Nd(OH)2Br (P2_1/m, no. 11)
functional: ML-r2SCAN meta-GGA
m_h: 1.35 m₀